Estimated by a model fitted to DFT

Au diffusing interstitially in rhombohedral YOF (q = +1) was studied in ML-DFT (r2SCAN), where its migration barrier equals 1.39 eV.

Within surrogate hybrid DFT (HSE06), a Re–Lu defect pair (Re<sub>Si</sub>–Lu<sub>C</sub>) in 4H-SiC is found to have a binding energy E<sub>b</sub> (Lu<sub>C</sub><sup>+</sup> + Re<sub>Si</sub><sup>2+</sup> -> (Lu<sub>C</sub>–Re<sub>Si</sub>)<sup>3+</sup>, positive = bound) of 0.86 eV.

A Te–As defect pair (Te<sub>C</sub>–As<sub>C</sub>) in diamond (C) was studied in surrogate hybrid DFT (HSE06) (remark: shallow levels aren't counted), where its (3+/+) thermodynamic transition level above the valence band edge equals 1.46 eV.

A vacancy–Fe defect pair (V<sub>N</sub>–Fe<sub>Si</sub>) in β-Si<sub>3</sub>N<sub>4</sub> (P6<sub>3</sub>/m, #176) was studied in ML-predicted hybrid DFT (HSE06), where its binding energy E<sub>b</sub> (Fe<sub>Si</sub><sup>-</sup> + V<sub>N</sub><sup>-</sup> -> (Fe<sub>Si</sub>–V<sub>N</sub>)<sup>2-</sup>, positive = bound) equals 1.65 eV.

An O–F defect pair (O<sub>i</sub>–F<sub>As</sub>) in cubic BAs (F-43m, #216) was studied in estimated hybrid DFT (HSE06) (remark: shallow levels aren't counted), where its (+/0) thermodynamic transition level above the valence band edge equals 0.71 eV.

Within surrogate hybrid DFT (HSE06), a Be–F defect pair (Be<sub>i</sub>–F<sub>O</sub>) in theta-Al<sub>2</sub>O<sub>3</sub> (C2/m, #12) (remark: shallow levels aren't counted) is found to have a (+/-) thermodynamic transition level above the valence band edge of 5.93 eV.

Within ML-estimated hybrid DFT (HSE06), interstitial F next to interstitial Mn in zinc-blende SiGe (F-43m) (an ordered alloy) (remark: shallow levels aren't counted) is found to have a (+/0) thermodynamic transition level above the valence band edge of 0.5 eV.

Within surrogate hybrid DFT (HSE06), a Be–B defect pair (Be<sub>Ga</sub>–B<sub>Ga</sub>) in InGaZnO<sub>4</sub> (P2/m, #10) (an ordered alloy) is found to have a binding energy E<sub>b</sub> (B<sub>Ga</sub><sup>0</sup> + Be<sub>Ga</sub><sup>0</sup> -> (B<sub>Ga</sub>–Be<sub>Ga</sub>)<sup>0</sup>, positive = bound) of 0.28 eV.

C on O's site next to Si on O's site in alpha-quartz SiO2 (P3221) was studied in ML-hybrid DFT (HSE06), where its binding energy E<sub>b</sub> (neutral defects, positive = bound) equals 3.85 eV.

Diffusion of Si-site Na via Si vacancies in fluorite-type CoSi<sub>2</sub> was studied in ML-predicted DFT (r2SCAN), where its migration barrier equals 2.34 eV.

Within ML-predicted hybrid DFT (HSE06), Ca on Zr's site next to La on Zr's site in HfZrO4 (Pc) (an ordered alloy) (remark: shallow levels aren't counted) is found to have a (+/0) thermodynamic transition level above the valence band edge of 0.63 eV.

An O–N defect pair (O<sub>i</sub>–N<sub>i</sub>) in wurtzite GaN was studied in ML-estimated hybrid DFT (HSE06), where its binding energy E<sub>b</sub> (N<sub>i</sub><sup>-</sup> + O<sub>i</sub><sup>0</sup> -> (N<sub>i</sub>–O<sub>i</sub>)<sup>-</sup>, positive = bound) equals 1.45 eV.